Machine-learning estimates, not calculations

estimated HSE06 run on wurtzite AlN (space group P63mc), complex of Mo replacing an Al atom and a Si_N substitution (remark: shallow levels aren't counted) finished: -1/-2 transition level relative to the CBM (downward) = 0.36 eV